Surrogate-model predictions

* trigonal Co2AlSi2(11-20) with a cubic V3Sn(100) overlayer: ML-r2SCAN+rVV10 separation work 3.4 J/m²
* hexagonal NbB2(11-20) with a hexagonal HfB2(11-20) overlayer: ML-r2SCAN+rVV10 separation work 7 J/m²
* hexagonal PdTe(10-11) with a cubic LaMg(110) overlayer: ML-r2SCAN+rVV10 separation work 2.3 J/m²
* P63/mcm Y5Si3(0001) on Fm-3m Ag(110): ML-r2SCAN+rVV10 separation work 2.5 J/m²
* L12 ScRh3(111) with a cubic Sc3InN(111) overlayer: ML-r2SCAN+rVV10 separation work 4 J/m²
* orthorhombic Te2SO7(010) with a tetragonal TiSb2(101) overlayer: ML-r2SCAN+rVV10 (remark: this method failed a lab check: work of separation) separation work 0.5 J/m²
* cubic Co2MnSi(110) with a tetragonal ZrAl3(001) overlayer: ML-r2SCAN+rVV10 separation work 3.5 J/m²
* half-Heusler LiAlSi(110) with a MAX-phase Ti2GaN(0001) overlayer: ML-r2SCAN+rVV10 (remark: this method failed a lab check: work of separation) separation work 3.2 J/m²
* Fm-3m ZrO2(110) on P-6m2 GaSe(0001): ML-r2SCAN+rVV10 separation work 0.5 J/m²
* L12 ThRh3(110) with a B2 PrMg(110) overlayer: ML-r2SCAN+rVV10 separation work 4 J/m²
* tetragonal Sr3Ti2O7(001) with a cubic CuBr(110) overlayer: ML-r2SCAN+rVV10 separation work 0.6 J/m²
* orthorhombic Nb2C(100) with a D0a TaNi3(100) overlayer: ML-r2SCAN+rVV10 separation work 4.2 J/m²
* Pnnm Pd2B(101) on P-6m2 GaSe(0001): ML-r2SCAN+rVV10 (remark: this method failed a lab check: work of separation) separation work 0.6 J/m²
* tetragonal NbAs(001) with a hexagonal YCu5(10-10) overlayer: ML-r2SCAN+rVV10 separation work 3.2 J/m²
* hexagonal Cr2AlC(0001) with a C49 ZrSi2(010) overlayer: ML-r2SCAN+rVV10 separation work 5.1 J/m²
* rhombohedral Ni3C(11-23) with a tetragonal HfH2(112) overlayer: ML-r2SCAN+rVV10 separation work 3.5 J/m²
* α2-Ti3Al(10-10) with an orthorhombic HfSi2(010) overlayer: ML-r2SCAN+rVV10 separation work 4.3 J/m²
* C2/m AlNbO4(001) on P2/c ScTaO4(11-1): ML-r2SCAN+rVV10 separation work 1.3 J/m²
* hexagonal ZrNi3(10-11) with a hcp Er(0001) overlayer: ML-r2SCAN+rVV10 separation work 4.1 J/m²
* cubic Xe(111) with a cubic Si(110) overlayer: ML-r2SCAN+rVV10 separation work 0.2 J/m²
* cubic SrMg(100) with a tetragonal Hf2Ge(211) overlayer: ML-r2SCAN+rVV10 separation work 2.1 J/m²
* cubic TmMg(110) with a tetragonal NbAs(103) overlayer: ML-r2SCAN+rVV10 separation work 2.7 J/m²
* WC-type MoP(0001) with a tetragonal HfH2(112) overlayer: ML-r2SCAN+rVV10 separation work 3.5 J/m²
* cubic Cs2SnCl6(100) with a C15 YNi2(100) overlayer: ML-r2SCAN+rVV10 (remark: this method failed a lab check: work of separation) separation work 2 J/m²